Properties predicted by machine learning for real and hypothetical materials.

When Mg3ZnCd4S8 (space group P1) is calculated with ML-r²SCAN+rVV10, the bulk modulus is 64 GPa.
When Au3PtPd5Sc (space group C2/m) is calculated with ML-r2SCAN meta-GGA, the bulk modulus is 172 GPa.
We ran ML-r2SCAN meta-GGA on Tb2C3N6 (space group R-3c) and found that its bulk modulus is 81 GPa.
We ran ML-r2SCAN meta-GGA on Cu7Ag6 (space group R-3m) and found that its bulk modulus is 123 GPa.
We ran ML-r2SCAN meta-GGA on AlMgY3SrO8 (space group Amm2) and found that its bulk modulus is 159 GPa.
When K4TiO4 (space group P-1) is calculated with ML-r2SCAN meta-GGA, the bulk modulus is 37.9 GPa.
We ran ML-r2SCAN meta-GGA on AgNiCa4 (space group C2/c) and found that its bulk modulus is 27.9 GPa.
We ran ML-r²SCAN+rVV10 on V2CaO6 (space group C2/m) and found that its bulk modulus is 52 GPa.
When ZrSc4CrSi8Ni8 (space group Immm) is calculated with ML-r2SCAN meta-GGA, the bulk modulus is 156 GPa.
We ran ML-r2SCAN meta-GGA on Ge2SeO5 (space group P-1) and found that its bulk modulus is 26.5 GPa.
We ran ML-r²SCAN+rVV10 on Bi4Tc2Cu3K3O12 (space group Cmc21) and found that its bulk modulus is 57 GPa.
We ran ML-r2SCAN meta-GGA on SnPdTi2 (space group P4/mmm) and found that its bulk modulus is 131 GPa.